Surrogate-model predictions

Im-3m Nb(100)/Fm-3m Co2FeSi(111) by estimated r2SCAN+rVV10 -> interface separation energy 5 J/m2